PbZr0.75Sn0.25O3/LaScO3 heterojunction (substrate: BiAlO3(001)); an ML model of a dielectric-dependent hybrid with spin–orbit coupling (remark: this method failed a lab check); valence-band edge of PbZr0.75Sn0.25O3 above that of LaScO3: 0.78 eV
HfGe2/GaAs (110); ML-r2SCAN; interface energy per unit area: 0.62 J m⁻²
Fm-3m LaTe (100)/C2/m CuNbO3 (021) interface; ML-r2SCAN+rVV10 (remark: this method failed a lab check); work per unit area to separate the interface into two free surfaces: 1.58 J m⁻²
Ca3Ga2Ge3O12 (space group Ia-3d), calculated at 300 K; ML-r2SCAN; lattice contribution to thermal conductivity in the isotopically pure limit: 7.3 W/m·K
LaScO3/KTaO3 heterojunction (substrate: PbSnO3(001)); an ML model of a dielectric-dependent hybrid with spin–orbit coupling (remark: this method failed a lab check); conduction-band edge of KTaO3 above that of LaScO3: -2.44 eV
Fm-3m NiSi2(110) on Cmcm Hf3AlN(010); ML-r2SCAN+rVV10 (remark: this method failed a lab check); work per unit area to separate the interface into two free surfaces: 4.15 J m⁻²
TiCr4Mo (space group F-43m); ML-r2SCAN; estimated band gap Eg: 0.00 eV
interface between Pt3Sn (111) and AlF3 (11−20); ML-r2SCAN+rVV10 (remark: this method failed a lab check); reversible work per unit area to separate the interface into two free surfaces: 0.27 J m⁻²
Mg3Be4Cd6Te11Se2 (space group P3), (20-21) slab, from the bulk band edges; ML-HSE06; VBM depth below vacuum: 5.86 eV
Sn/Si0.0625Ge0.9375 heterojunction (substrate: Si0.25Ge0.75(001)); ML-HSE06 with spin–orbit coupling (remark: this method failed a lab check); valence-band edge of Sn above that of Si0.0625Ge0.9375: 0.19 eV
CdO (space group Fm-3m), O migration by the vacancy mechanism, charge: -2, path: the easiest; ML-HSE06 on a learned potential's paths; Em: 1.22 eV
CuZn (110)/monolayer phosphorene contact; ML-r2SCAN+rVV10 with HSE06 band edges (remark: this method failed a lab check); n-type SBH: 0.46 eV
Y4HfC5 (space group I4/m), (101) slab; ML-r2SCAN; surface energy γ: 1.37 J m⁻²
monolayer α-In2Se3 (tetrahedral In down) on Bi(0001); ML-r2SCAN+rVV10 with HSE06 band edges (remark: this method failed a lab check); n-type SBH: 0.32 eV
PdAgBi (space group P4/nmm); ML-r2SCAN; estimated band gap Eg: 0.00 eV
CoSi2 (110)/monolayer MoS2 contact; ML-r2SCAN+rVV10 with HSE06 band edges (remark: this method failed a lab check); n-type SBH: 0.58 eV
Ba2SrSc2O6 (space group R3c); ML-HSE06; high-frequency dielectric constant ε∞: 3.80
KTbMo2O8 (space group Pbcn); ML-r2SCAN; high-frequency dielectric constant ε∞: 3.31
F-43m CdTe (110)/P6_3/mmc MoS2 (0001) heterointerface; ML-r2SCAN+rVV10 with HSE06 band edges; valence-band edge of CdTe above that of MoS2: 0.17 eV
BaSiO3 (space group R-3m), C on O's site; ML-r2SCAN with HSE06 band edges (remark: further charges may be stable); (0/−) CTL above the VBM: 2.73 eV
NaBa3CaSiS4 (space group I-4), Si_i center; ML-r2SCAN with HSE06 band edges (remark: further charges may be stable); (+/0) CTL above the VBM: 1.05 eV
amorphous Si94Hf4Co2 oxynitride with 50% N; ML-r2SCAN+rVV10 (remark: a learned potential made the glass); mass density (ρ): 3.07 g/cm³
fcc Rh, dilute-limit Sb incorporation; ML-r2SCAN; solution energy relative to the elemental solute: -0.50 eV
VCo8Al7 (space group Pc); ML-r2SCAN; B0: 178 GPa
Ta5Mn3O12 (space group P321), (01-12) slab; ML-r2SCAN; VBM depth below vacuum: 3.96 eV
YCrPt6 (space group P4/mmm); ML-PBEsol; estimated band gap Eg: 0.00 eV
amorphous Si0.73Ga0.27O1.865; ML-r2SCAN with HSE06's shift (remark: a learned potential made the glass; this method failed a lab check); estimated optical gap E_opt from Tauc extrapolation: 5.20 eV
KSrIrTaO6 (space group F-43m); ML-r2SCAN; shear modulus μ: 106 GPa
CaSi/β-Ga2O3 (001); ML-r2SCAN; interface energy per unit area: -2.96 J m⁻²
La2Be2SiO7 (space group C2/c), Be_i center; ML-HSE06 (remark: further charges may be stable); (+/0) CTL above the VBM: 5.30 eV
amorphous Ga77K18Sb5 oxide; ML-r2SCAN (remark: a learned potential made the glass); total dielectric constant (electronic + ionic): 10.1
Ba2SrAsSb (space group C2); ML-r2SCAN+rVV10; B0: 30.3 GPa